Approximate values from a learned model for real and hypothetical materials (not calculations).

formula & theory & remark & electron barrier [eV] \\
\hline
ZrGe/SiGe(001) & ML-r2SCAN with HSE06 band edges & this method failed a lab check & 0.57 \\